Learned estimates of DFT results for possibly hypothetical materials (not first-principles results):

Cs2NaAlF6 in Cm
functional: ML-r²SCANh
electronic permittivity: 2.09

LaY2Mg4Ga3Ni5 in C2/m
functional: ML-r2SCAN meta-GGA
shear modulus: 35.3 GPa

film of LaPt2 on InAlP2 (001)
functional: ML-r2SCAN meta-GGA
interface energy: 0.03 J/m²

VK2 in P6_3/mmc, potassium–vanadium anti-site defect pair, charge: 0
functional: ML-r2SCAN meta-GGA
energy to exchange two nearby atoms: 1.81 eV

BaCdSn2O6 in R3
functional: ML-r2SCAN meta-GGA
electronic permittivity by r2SCAN: 4.16

LiBaAl3N4 in Cm
functional: ML-DD-RSH-CAM with spin-orbit coupling
predicted band gap: 4.00 eV

I-42d CuAlS2(110) on F-43m ZnSe(110)
functional: ML-r²SCAN+rVV10
remark: this method failed a lab check
work of separation: 0.82 J/m²

TiSi2 (010) (Cmcm) on a GeTe (110) (Fm-3m) substrate
functional: ML-r²SCAN+rVV10
remark: this method failed a lab check
work of separation: 1.72 J/m²